{"formula": "Pd2MnAg (111)", "sg": "Fm-3m", "xc": "ML-PBEsol", "surface energy [J/m²]": 1.68}
{"formula": "HgCu2SiTe2Se2", "sg": "C2", "case": "Cl_{i} defect", "xc": "an ML model of the study of a defect (r2SCAN+rVV10, against HSE06's band edges)", "remark": "further charges may be stable", "defect's formation energy in mid-gap, under the growth that favours it [eV]": 2.42}
{"formula": "GaBe3LiO5", "sg": "Cmc2_1", "xc": "ML-r2SCAN", "formation energy [eV per atom]": -2.62}
{"formula": "crystalline Mo3PtC4 on amorphous HfO2", "xc": "ML-r2SCAN", "remark": "a learned potential made the glass", "unrelaxed work of separation [J/m²]": 1.60}
{"formula": "MgZnO2", "sg": "R3m", "case": "(11-20) surface, from the bulk band edges", "xc": "ML-r2SCAN+rVV10", "ionization energy [eV]": 5.85}
{"formula": "Fe3Ni7Pd2", "sg": "C2/m", "xc": "ML-r2SCAN", "plasma frequency [eV]": 5.45}
{"formula": "PbS(110) (Fm-3m)/Zn2SnO4(100) (Imma) [spinel (110)]", "xc": "ML-r2SCAN+rVV10 with HSE06 band edges", "valence offset (film less substrate) [eV]": 2.31}
{"formula": "interface between AgMg(110) and corundum-type In2O3(0001)", "xc": "ML-r2SCAN+rVV10 with HSE06 band edges", "electron barrier [eV]": -0.57}